Estimated by a model fitted to DFT

compound & space group & system & theory & remark & result \\
\hline
monoclinic HfO2 & P21/c & Si(O)–Nb(Hf) center & ML-estimated HSE06 hybrid DFT & - & Eb for Fermi level at the host's own trapped hole's level (> 0 is attractive) -1.04 eV \\
monoclinic ZrO2 & P21/c & Y(Zr)–Mo(Zr) center & ML-HSE06 hybrid DFT & - & Eb for Mo(Zr)^{••} + Y(Zr)′ -> (Mo(Zr)-Y(Zr))^{•} (> 0 is attractive) 0.55 eV \\
4H-SiC & P63mc & interstitial vanadium atom complexed with Si on the C site & estimated HSE06 hybrid DFT & shallow levels aren't counted & (2+/+) defect level above the top of the valence band 1.58 eV \\
Si-I & - & Na(i)–Mn(i) center & ML-estimated HSE06 hybrid DFT & - & Eb for Mn(i)^{×} + Na(i)^{•} + e⁻ -> (Mn(i)-Na(i))^{×} (> 0 is attractive) 0.35 eV \\
theta-Al2O3 & C2/m & Sr(Al)–Lu(Al) center & ML-HSE06 hybrid DFT & shallow levels aren't counted & (+/0) defect level above the top of the valence band 0.74 eV \\